LaCuO2(11-20) with a MgCu2(100) overlayer by ML-r2SCAN+rVV10 with HSE06 band edges (remark: this method failed a lab check) → electron barrier 1.05 eV